Learned estimates of DFT results for possibly hypothetical materials (not calculations):

According to ML-HSE06 hybrid DFT, Ag5PdF8 (I-4, tetragonal) has an estimated band gap of 0.98 eV.
At the ML-HSE06 hybrid DFT level, Mn3LaO6 (Ia-3) shows an estimated band gap of 2.85 eV.
At the ML-evGW0 level, TiTaGeN5 (P4/nmm, tetragonal) shows an estimated band gap of 0.77 eV.
At the ML-HSE06 hybrid DFT level, CuLi3S8 (C2/m, monoclinic) shows an estimated band gap of 0.05 eV.
At the ML-HSE06 hybrid DFT level, GaCoRbTe2 (Pbcm, orthorhombic) shows an estimated band gap of 1.49 eV.
According to ML-HSE06 hybrid DFT, InBaAs (Pnma, orthorhombic) has an estimated band gap of 0.00 eV.
According to ML-HSE06 hybrid DFT, Cs3ClF6 (Immm, orthorhombic) has an estimated band gap of 4.81 eV.
According to ML-HSE06 hybrid DFT, CaPd3Mg (Cm, monoclinic) has an estimated band gap of 0.00 eV.
At the ML-HSE06 hybrid DFT level, Mg4(OH)9F7·H2O (P1, triclinic) shows an estimated band gap of 5.75 eV.
According to ML-HSE06 hybrid DFT, Rb2PbSe2O8 (P21, monoclinic) has an estimated band gap of 5.31 eV.
At the ML-HSE06 hybrid DFT level, TaBiTl2O6 (Fm-3m, cubic) shows an estimated band gap of 0.47 eV.
According to ML-HSE06 hybrid DFT, VTiHf2S12 (P-1, triclinic) has an estimated band gap of 1.09 eV.
At the ML-HSE06 hybrid DFT level, ordered Li0.5K1.5O3 (R-3c, rhombohedral) shows an estimated band gap of 1.66 eV.
At the ML-DD-r²SCANH with spin-orbit coupling level, BiScS3 (P21/m) shows an estimated band gap of 1.74 eV.
According to ML-G0W0 with spin-orbit coupling, K2WO4 (I4/mmm) has an estimated band gap of 3.57 eV.
At the ML-HSE06 hybrid DFT level, SiGeS3 (C2/m) shows an estimated band gap of 2.14 eV.
At the ML-HSE06 hybrid DFT level, V2Tl2Ta5CeO19 (P4/mbm, tetragonal) shows an estimated band gap of 2.09 eV.
According to ML-HSE06 hybrid DFT, C17H12N2O3 (Cc) has an estimated band gap of 3.06 eV.
At the ML-HSE06 hybrid DFT level, Be4B6O12S (R3c) shows an estimated band gap of 7.84 eV.
According to ML-evGW0, Bi3Co (Im-3, cubic) has an estimated band gap of 0.39 eV.
At the ML-G0W0 with spin-orbit coupling level, Cs2TiGe3Sb2O12 (P1) shows an estimated band gap of 5.66 eV.
At the ML model of an optimally tuned hybrid with spin-orbit coupling level, Ga6In4Sb3As3Se6 (Cmmm, orthorhombic) shows an estimated band gap of 0.96 eV.
According to ML-HSE06 hybrid DFT, Sr9Ti4P8O37 (P1) has an estimated band gap of 4.39 eV.
At the ML-HSE06 hybrid DFT level, Be3Li3As2P (Cmme, orthorhombic) shows an estimated band gap of 1.76 eV.
At the ML-HSE06 hybrid DFT level, Rb3SrPu3B3O17 (P-1) shows an estimated band gap of 2.75 eV.
According to ML-HSE06 hybrid DFT, Cs2I2Br2O11 (P63, hexagonal) has an estimated band gap of 4.69 eV.
According to ML-HSE06 hybrid DFT, Mg4Mn3Ni8O15 (P-1) has an estimated band gap of 3.45 eV.
At the ML-HSE06 hybrid DFT level, HgAsP (C2, monoclinic) shows an estimated band gap of 0.52 eV.
At the ML-HSE06 hybrid DFT level, La3ZrSi8Ir6Os2 (P4/mmm) shows an estimated band gap of 0.00 eV.
According to ML-HSE06 hybrid DFT, GdYb3Te4 (P2, monoclinic) has an estimated band gap of 0.72 eV.
According to ML-DD-RSH-CAM with spin-orbit coupling, Ca3Sr3Si5C (R-3, rhombohedral) has an estimated band gap of 0.64 eV.
According to ML-HSE06 hybrid DFT, MgCaAsBr (R-3m, rhombohedral) has an estimated band gap of 2.64 eV.